Machine-learning estimates, not calculations

Within ML-predicted r2SCAN+rVV10, monoclinic V$_2$O$_5$ (001) deposited on hexagonal K$_3$Bi (10-10) is found to have a W$_{sep}$ of 1.5 J m⁻². D03 Fe$_3$Al (111) deposited on hexagonal TaB$_2$ (0001) was studied in ML-predicted r2SCAN+rVV10, where its W$_{sep}$ equals 4.23 J m⁻². Cmc21 WP2(010) on P-31c Ti6O(10-10) was studied in ML-predicted r2SCAN+rVV10, where its W$_{sep}$ equals 5.09 J m⁻². Within ML-predicted r2SCAN+rVV10, cubic TiC (100) deposited on cubic DyH$_2$ (111) is found to have a W$_{sep}$ of 2.13 J m⁻². orthorhombic W$_2$C (101) deposited on fcc Cu (100) was studied in ML-predicted r2SCAN+rVV10, where its W$_{sep}$ equals 3.56 J m⁻². Within ML-predicted r2SCAN+rVV10, a C2/m Nb2Se(001)/P4/mmm K2PtCl4(001) junction (remark: this method failed a lab check: work of separation) is found to have a W$_{sep}$ of 0.58 J m⁻². Pm-3m BaZrO3(100) on Pm-3m CsBr(110) was studied in ML-predicted r2SCAN+rVV10, where its W$_{sep}$ equals 0.64 J m⁻². Within ML-predicted r2SCAN+rVV10, WC-type ZrTe (11-20) deposited on cubic TaIr$_3$ (100) is found to have a W$_{sep}$ of 3.39 J m⁻². cubic CoAl (110) deposited on orthorhombic LaGaO$_3$ (100) was studied in ML-predicted r2SCAN+rVV10 (remark: this method failed a lab check: work of separation), where its W$_{sep}$ equals 1.49 J m⁻². P-3m1 Ti2O(0001) on Fm-3m PbS(100) was studied in ML-predicted r2SCAN+rVV10 (remark: this method failed a lab check: work of separation), where its W$_{sep}$ equals 3.2 J m⁻². fcc Al (111) deposited on cubic CoAl$_2$O$_4$ (111) was studied in ML-predicted r2SCAN+rVV10 (remark: this method failed a lab check: work of separation), where its W$_{sep}$ equals 1.51 J m⁻². Within ML-predicted r2SCAN+rVV10, cubic La (111) deposited on orthorhombic ScGe (111) is found to have a W$_{sep}$ of 2 J m⁻². cubic Ta$_3$Al$_2$C (100) deposited on cubic Nb$_3$Pt (100) was studied in ML-predicted r2SCAN+rVV10, where its W$_{sep}$ equals 4.75 J m⁻². Within ML-predicted r2SCAN+rVV10, P4/mbm Hf3Si2(100) on Pm-3m HoRh(100) is found to have a W$_{sep}$ of 4.6 J m⁻². Within ML-predicted r2SCAN+rVV10, WC-type MoP (0001) deposited on cubic V$_3$Si (111) is found to have a W$_{sep}$ of 5.5 J m⁻². Within ML-predicted r2SCAN+rVV10, Fm-3m ScAs(100) on I41/a SrWO4(001) (remark: this method failed a lab check: work of separation) is found to have a W$_{sep}$ of 1.25 J m⁻². Within ML-predicted r2SCAN+rVV10, cubic Pd$_3$Sn (111) deposited on hexagonal Tc (0001) is found to have a W$_{sep}$ of 4.36 J m⁻². orthorhombic YAlO$_3$ (100) deposited on tetragonal AlInAs$_2$ (100) [zincblende (110)] was studied in ML-predicted r2SCAN+rVV10, where its W$_{sep}$ equals 0.95 J m⁻². tetragonal TiGa$_3$ (112) deposited on fcc Co (110) was studied in ML-predicted r2SCAN+rVV10, where its W$_{sep}$ equals 4.1 J m⁻². fcc Au (111) deposited on rock-salt NdS (100) was studied in ML-predicted r2SCAN+rVV10, where its W$_{sep}$ equals 1.75 J m⁻². L12 Ni$_3$Si (110) deposited on tetragonal NbAs (101) was studied in ML-predicted r2SCAN+rVV10, where its W$_{sep}$ equals 3.62 J m⁻². Cmcm Hf3AlN(010) on Pbam Ca2SnO4(010) was studied in ML-predicted r2SCAN+rVV10 (remark: this method failed a lab check: work of separation), where its W$_{sep}$ equals 4.42 J m⁻². orthorhombic La$_3$TaO$_7$ (100) deposited on α-CdP$_2$ (110) was studied in ML-predicted r2SCAN+rVV10, where its W$_{sep}$ equals 1.11 J m⁻². Within ML-predicted r2SCAN+rVV10, cubic CsBr (110) deposited on rhombohedral RbLuO$_2$ (10-14) is found to have a W$_{sep}$ of 0.35 J m⁻².